Task: estimate the ML-r2SCAN+rVV10 result for rhombohedral ZnSrO2 (space group #166).
Answer: formation enthalpy -2.2 eV/atom

Task: estimate the ML-DFT-HSE06 result for rhombohedral PdCu3Cs2F12 (space group #166).
Answer: high-frequency dielectric constant ε_∞ 2.6

Task: estimate the ML-DFT-r2SCAN result for triclinic ordered BaSr0.4Ca0.6MgH6 (space group #2).
Answer: isotope-pure κ_ph at T = 300 K, averaged over directions (BTE, r2SCAN) 3.1 W m-1 K-1

Q: What does ML-r2SCAN+rVV10 give for tetragonal CuDySrSe3 (space group #91)?
A: The formation enthalpy is -1.8 eV/atom.